# Values estimated by a neural network for possibly hypothetical materials

1. amorphous Al51P49 oxynitride with 39% N: ML-r2SCAN+rVV10 (remark: a learned potential made the glass) ΔE_f -2.10 eV per atom
2. amorphous Si59Mg27B14 oxynitride with 48% N: ML-r2SCAN+rVV10 (remark: a learned potential made the glass) ΔE_f -1.97 eV per atom
3. Co78B12Ni7Zr3 metallic glass: ML-r2SCAN (remark: a learned potential made the glass) ΔE_f 0.05 eV per atom
4. amorphous Mn59Ni9Si16N16 at 2.971 g/cm³: ML-r2SCAN+rVV10 (remark: a learned potential made the glass) ΔE_f 0.07 eV per atom
5. a-Sb30Ge19S39Te12: ML-r2SCAN+rVV10 (remark: a learned potential made the glass) ΔE_f -0.10 eV per atom
6. a-Hf0.5Si0.5O1.15N0.567: ML-r2SCAN+rVV10 (remark: a learned potential made the glass) ΔE_f -2.63 eV per atom
7. amorphous 55.5ZrO2-15.6La2O3-28.9HfO2 (mol%): ML-r2SCAN+rVV10 (remark: a learned potential made the glass) ΔE_f -3.74 eV per atom
8. amorphous 60HfO2-29SiO2-11ZrO2 (mol%): ML-r2SCAN+rVV10 (remark: a learned potential made the glass) ΔE_f -3.48 eV per atom
9. a-Si0.57B0.37Al0.06O0.714N0.714: ML-r2SCAN+rVV10 (remark: a learned potential made the glass) ΔE_f -1.83 eV per atom
10. amorphous In18Se64S18: ML-r2SCAN+rVV10 (remark: a learned potential made the glass) ΔE_f -0.19 eV per atom
11. amorphous W41Ta40Hf19 oxide: ML-r2SCAN+rVV10 (remark: a learned potential made the glass) ΔE_f -2.77 eV per atom
12. amorphous 72.6TiO2-17.8Y2O3-9.6B2O3 (mol%): ML-r2SCAN+rVV10 (remark: a learned potential made the glass) ΔE_f -3.38 eV per atom
13. amorphous 90.1ZnO-6Al2O3-3.8In2O3 (mol%): ML-r2SCAN+rVV10 (remark: a learned potential made the glass) ΔE_f -1.77 eV per atom
14. a-La0.42Hf0.29Zr0.29O0.895N0.597: ML-r2SCAN+rVV10 (remark: a learned potential made the glass) ΔE_f -2.86 eV per atom
15. amorphous Nb40Zr24Al18Zn18 oxide: ML-r2SCAN+rVV10 (remark: a learned potential made the glass) ΔE_f -2.96 eV per atom
16. a-Sb43Ge7Te50: ML-r2SCAN+rVV10 (remark: a learned potential made the glass) ΔE_f 0.04 eV per atom